Machine-learning estimates, not calculations

[ML-estimated HSE06] 4H-SiC (P63mc), H on the Si sublattice directly beside one Sc atom in place of a host Si atom: binding energy (positive if they attract) (H_Si(-1) + Sc_Si(0) → H_Si–Sc_Si(-1)) = 1.42 eV
[estimated HSE06] monoclinic HfO2, complex of Ta on the Hf site and a Be atom at an interstitial site: pair binding energy for a Fermi level at the conduction band's bottom = 0.2 eV